Estimates, from a fitted model

V0.41Rb0.59Se2 [P6_3/mmc, no. 194] datasheet
ML-estimated elastic constant C11 (typ.): 33.4 GPa